Approximate values: calculated results with some random noise added.

The band offset CBM(ZrSeS) − CBM(WTe$_2$) that approximate r2SCAN+rVV10 with HSE06 band edges assigns to 1L-ZrSeS/1L-WTe$_2$ (remark: unreliable, as it has next to no gap) is about -0.8 eV.
[approximate r2SCAN+rVV10 with HSE06 band edges] The band offset CBM(GaTe) − CBM(ZrSe$_3$) for 1L-GaTe/1L-ZrSe$_3$ is about 0.9 eV.
As for 1L-YOI/1L-SnS, the band offset CBM(YOI) − CBM(SnS) with approximate r2SCAN+rVV10 with HSE06 band edges comes out at about 0.25 eV.
Turning to 1L-ZrSeS/1L-antimonene (remark: unreliable, as it has next to no gap), the approximate r2SCAN+rVV10 with HSE06 band edges band offset CBM(ZrSeS) − CBM(antimonene) amounts to about -1.32 eV.
Approximate r2SCAN+rVV10 with HSE06 band edges band offset CBM(WSTe) − CBM(MoSe$_2$) for 1L-WSTe/1L-MoSe$_2$: 0.7 eV.
Estimated band offset CBM(ZrSSe) − CBM(WS$_2$) for 1L-ZrSSe/1L-WS$_2$ (approximate r2SCAN+rVV10 with HSE06 band edges): -1.6 eV.
Within approximate r2SCAN+rVV10 with HSE06 band edges, the band offset CBM(Mo$_{0.25}$W$_{0.75}$S$_2$) − CBM(WSTe) for Mo0.25W0.75S2 on WSTe comes to about -1.7 eV.
The entry for 1L-WSi$_2$N$_4$/1L-GaSe records the approximate r2SCAN+rVV10 with HSE06 band edges band offset CBM(WSi$_2$N$_4$) − CBM(GaSe) as about 0.12 eV.
The value we adopt for the approximate r2SCAN+rVV10 with HSE06 band edges band offset CBM(GaTe) − CBM(BiI$_3$) of 1L-GaTe/1L-BiI$_3$ is 1.3 eV.
For a system consisting of Mo0.75W0.25S2 on WTeSe, the approximate r2SCAN+rVV10 with HSE06 band edges band offset CBM(Mo$_{0.75}$W$_{0.25}$S$_2$) − CBM(WTeSe) is -0.2 eV.
For 1L-MoSi$_2$N$_4$/1L-BiI$_3$, the band offset CBM(MoSi$_2$N$_4$) − CBM(BiI$_3$) expected from approximate r2SCAN+rVV10 with HSE06 band edges is about 1.07 eV.
For reference, the approximate r2SCAN+rVV10 with HSE06 band edges band offset CBM(MgBr$_2$) − CBM(WSe$_2$) for 1L-MgBr$_2$/1L-WSe$_2$ is about 1.03 eV.
For 1L-MoTe$_2$/1L-antimonene, we find the approximate r2SCAN+rVV10 with HSE06 band edges band offset CBM(MoTe$_2$) − CBM(antimonene) to be about -0.79 eV.
The entry for ZrSeS on MoTe2 records the approximate r2SCAN+rVV10 with HSE06 band edges band offset CBM(ZrSeS) − CBM(MoTe$_2$) as -0.6 eV.
We consider 1L-arsenene/1L-InSe, for which the approximate r2SCAN+rVV10 with HSE06 band edges band offset CBM(arsenene) − CBM(InSe) is 0.45 eV.
Using approximate r2SCAN+rVV10 with HSE06 band edges, we find that the band offset CBM(Mo$_{0.5}$W$_{0.5}$Se$_2$) − CBM(MoTe$_2$) for 1L-W$_{0.5}$Mo$_{0.5}$Se$_2$/1L-MoTe$_2$ is 0.14 eV.
According to approximate r2SCAN+rVV10 with HSE06 band edges, the band offset CBM(MoSeTe) − CBM(In$_2$Se$_3$-oct) for 1L-MoSeTe/1L-In2Se3-oct (remark: unreliable, as it has next to no gap) equals about 1.61 eV.
The band offset CBM(PtSTe) − CBM(PtTe$_2$) obtained with approximate r2SCAN+rVV10 with HSE06 band edges for 1L-PtSTe/1L-PtTe$_2$ is about 0.0 eV.
